Machine-learning estimates, not calculations

Q: What does ML-r2SCAN+rVV10 give for Fm-3m LaTe(100) covered by P6/mmm MgB$_2$(10-11)?
A: The work of interfacial separation is 1.6 J/m2.

Q: What does ML-r2SCAN+rVV10 give for Im-3m W(110) on P42/nmc HfO2(101) (remark: this method failed a lab check: work of separation)?
A: The work of interfacial separation is 1.8 J/m2.